ML-r2SCAN meta-GGA predicts that ScZrCo10 (Pmmm) has an unscreened plasma frequency of 3.89 eV.
ML-r2SCAN meta-GGA gives Ti6Pt5Ga (C2/m) an unscreened plasma frequency of 3.19 eV.
ML-r2SCAN meta-GGA predicts that MgGa₂PdPt₈ (Pmn2₁) has an unscreened plasma frequency of 3.48 eV.
ML-r2SCAN meta-GGA gives Zr₅SnBi (P4/mmm) an unscreened plasma frequency of 3.14 eV.